{"formula": "K₂Cr₃Te₆", "sg": "C2/m, No. 12", "xc": "ML-r2SCAN", "heat of formation [eV per atom]": -0.70}
{"formula": "film of Ni₃Sn₄(100) (C2/m) on gallium fluoride (0001) (R3̄c), lattice match 2", "xc": "ML-r2SCAN+rVV10", "remark": "this method failed a lab check", "work of separation [J m⁻²]": 1.42}
{"formula": "amorphous silicon boron aluminum oxide (B/(Si+B+Al) = 0.11, Al/(Si+B+Al) = 0.06)", "xc": "ML-r2SCAN+rVV10", "remark": "a learned potential made the glass", "ΔEf [eV per atom]": -2.94}
{"formula": "Tl2BrClF8", "sg": "Immm", "xc": "ML-r2SCAN", "heat of formation [eV per atom]": -1.38}
{"formula": "Ca3MgGa", "sg": "Pm-3m", "case": "(210) surface", "xc": "ML-RPBE", "Ead of N using RPBE [eV]": -1.22}
{"formula": "lead titanate/lanthanum lutetium oxide heterojunction on SrHfO₃(001)", "xc": "an ML model of a dielectric-dependent hybrid with spin–orbit coupling", "remark": "this method failed a lab check", "barrier height for electrons going from PbTiO₃ to LaLuO₃ [eV]": 3.68}
{"formula": "La₉Am₃V₄O₂₈", "sg": "P4/n, No. 85", "case": "temperature: 300", "xc": "ML-r2SCAN", "lattice contribution to the thermal conductivity at 300 K (directional average, single isotope per element, r2SCAN + BTE) [W/m·K]": 2.17}
{"formula": "Li6WO6", "sg": "R-3", "case": "O migration by the vacancy mechanism, charge: -2, path: the easiest", "xc": "ML-r2SCAN on a learned potential's paths", "barrier height for migration [eV]": 1.05}
{"formula": "SrMnTiN3", "sg": "P1", "case": "interstitial N", "xc": "ML-HSE06", "remark": "further charges may be stable", "trap level Et − Ev (0/1-) [eV]": 1.12}
{"formula": "film of Cu₂CdSnTe₄(001) (I4̄2m) on barium ditelluride (112) (I4/mcm)", "xc": "ML-r2SCAN+rVV10", "remark": "this method failed a lab check", "work of separation [J m⁻²]": 0.57}
{"formula": "a-Mo–Hf–Ge (40 at.% Mo, 8 at.% Hf and 52 at.% Ge)", "xc": "ML-r2SCAN", "remark": "a learned potential made the glass; the modulus is about 15% above a fully relaxed glass's", "Young's modulus [GPa]": 122}
{"formula": "GeO₂", "sg": "P3₁21, No. 152", "case": "interstitial Li atom", "xc": "ML-HSE06", "remark": "further charges may be stable", "trap level Et − Ev (1+/0) [eV]": 5.12}
{"formula": "K₃TlS₂", "sg": "I4̄2d, No. 122", "xc": "ML-HSE06", "heat of formation [eV per atom]": -0.94}
{"formula": "RbCa₄Al₂As₂AuS₄", "sg": "R3̄m, No. 166", "case": "neutral S vacancy, S-rich chemical potentials", "xc": "ML-r2SCAN", "ΔEf [eV]": 5.23}
{"formula": "Cs2Tl6Ag2Se5", "sg": "P21", "xc": "ML-r2SCAN", "total (electronic + ionic) dielectric constant": 21.8}
{"formula": "a-Ti₀.₈Y₀.₂O₁.₉ on gallium phosphide", "xc": "ML-r2SCAN with hybrid band edges", "remark": "a learned potential made the glass; this method failed a lab check", "conduction band offset (CBO, Ti₀.₈Y₀.₂O₁.₉ relative to GaP) [eV]": 0.24}